Estimates, from a fitted model

For each compound: ML-estimated thermal conductivity [W m⁻¹ K⁻¹]; ML-estimated average atomic volume [Å³]; ML-estimated bulk modulus [gigapascals]; ML-estimated highest zone-centre phonon frequency [cm⁻¹]; ML-estimated fusion temperature [K]
Ta0.96V0.04H, 34.4 10.14 194 1511 1571
ordered Cs0.5Na0.5I, 0.63 43.4 12.6 122 803
Zn3Si2Te6, 2.13 29.1 31.6 441 988
K3Gd3HfMo6O26, 2.43 15.14 65 927 1423
cubic perovskite CsTaO3, 6.6 14.41 153 443 1944
CaMg2P2, 6.7 21.7 58 321 1801
Sr3Na6Ta2O11, 1.92 13.75 82 687 1803
MnPd3Rh4, 54 14.27 204 230 1709
monoclinic Nd4TiTe4O4 (C2/m), 1.47 22.7 54 517 1783
CaMnSe3, 1.25 23.5 47.7 257 1223
Ga5AgW3S14, 2.45 20.9 46.1 473 1263
CsTl2F3, 0.52 24.0 20.9 269 678
tetragonal Zn3Hf2S7 (P42/mnm), 1.53 21.0 58 387 1463
AgAl0.2Ga0.8Te2, 1.02 29.6 41.8 295 1017
PbTe2, 0.92 33.1 39.4 154 893
Be0.24Mg0.76O, 19.5 8.83 165 701 2464
F0.742N2.968O0.22Si3, 13.5 12.46 117 1127 1785
FeOsI (F-43m), 4.12 21.2 48.3 294 1312
GdZn2Sb2, 6.3 24.9 55 188 1209
Cs2BaS2, 0.81 37.9 21.0 199 1235
Er2Fe2Y2Si6O21, 4.54 11.93 157 1049 1739
Ba0.39Sr0.61F2, 3.42 17.57 62 314 1559
KHo(WO4)2, 2.89 13.08 113 929 1595
Cr2Ge, 5.1 13.00 132 292 1513